Within ML-r2SCAN+rVV10, P213 RhSi(100) with a Pnma Co2Si(100) overlayer (remark: this method failed a lab check) is found to have a work of separation of 4.48 J/m².
Within ML-r2SCAN+rVV10, Pm-3m Po(100) with a Fd-3m C(100) overlayer (remark: this method failed a lab check) is found to have a work of separation of 2.11 J/m².